Predictions of a model fitted to DFT for possibly hypothetical materials (not calculations).

PdRh2Au6 (space group C2/m) by ML-r2SCAN => interband ε2 at 1 eV 45
YRhSi (space group Pnma) by ML-r2SCAN => interband ε2 at 1 eV 29
Ru3Zn2 (space group No. 164) by ML-r2SCAN => interband ε2 at 1 eV 47
Sm2Mo2B3 (space group No. 12) by ML-r2SCAN => interband ε2 at 1 eV 30
NbMoSi (space group No. 189) by ML-r2SCAN => interband ε2 at 1 eV 30
CsZnSbTe3 (space group Cmcm) by ML-r²SCAN+rVV10 => interband ε2 at 1 eV 5.3
BaRhSn5 (space group No. 123) by ML-r2SCAN => interband ε2 at 1 eV 52
SrInGa7CuIr3 (space group No. 166) by ML-r2SCAN => interband ε2 at 1 eV 33
Y3Ti3Ge2 (space group Cmcm) by ML-r2SCAN => interband ε2 at 1 eV 28
SrAgGe (space group P-6m2) by ML-r2SCAN => interband ε2 at 1 eV 7
Y3In4 (space group No. 148) by ML-r2SCAN => interband ε2 at 1 eV 40
CaCuAs2 (space group No. 139) by ML-r2SCAN => interband ε2 at 1 eV 18
Zr3PdIn4 (space group No. 123) by ML-r2SCAN => interband ε2 at 1 eV 25
Ti3Al6MoIr12 (space group No. 194) by ML-r2SCAN => interband ε2 at 1 eV 33
Mg2Y3In5Bi (space group No. 187) by ML-r2SCAN => interband ε2 at 1 eV 45
Ti2Zn2GaPd (space group C2/m) by ML-r²SCAN+rVV10 => interband ε2 at 1 eV 35
ordered ZrInSi0.75Sn0.25 (space group No. 123) by ML-r2SCAN => interband ε2 at 1 eV 31
Nb2Mn3Ga (space group No. 5) by ML-r2SCAN => interband ε2 at 1 eV 46
PtAg5 (space group No. 189) by ML-r2SCAN => interband ε2 at 1 eV 16
ordered TiNiInGa0.5Al0.5 (space group No. 160) by ML-r2SCAN => interband ε2 at 1 eV 30
Li3Ti6Sn5Se15 (space group No. 1) by ML-r2SCAN => interband ε2 at 1 eV 11
CaLa2PdIn3Ge2 (space group Amm2) by ML-r2SCAN => interband ε2 at 1 eV 26
Li6Ca2Hf3Al15Rh11 (space group Cmmm) by ML-r2SCAN => interband ε2 at 1 eV 33
Pd3La4Sn (space group No. 51) by ML-r2SCAN => interband ε2 at 1 eV 31
Th2Mo2C3 (space group No. 12) by ML-r2SCAN => interband ε2 at 1 eV 30
Y6SnSb2Ir3 (space group P21/c) by ML-r2SCAN => interband ε2 at 1 eV 24
L21 ScNi2Al by ML-r2SCAN => interband ε2 at 1 eV 20
PtScGe3 (space group No. 12) by ML-r2SCAN => interband ε2 at 1 eV 34
Nb2VSiB8 (space group P6/mmm) by ML-r2SCAN => interband ε2 at 1 eV 47
Rh2Mo3Al4 (space group No. 69) by ML-r2SCAN => interband ε2 at 1 eV 32
ordered MnCoGa0.5Al1.5 (space group No. 12) by ML-r2SCAN => interband ε2 at 1 eV 28
Sc3Pd2In4 (space group No. 174) by ML-r2SCAN => interband ε2 at 1 eV 35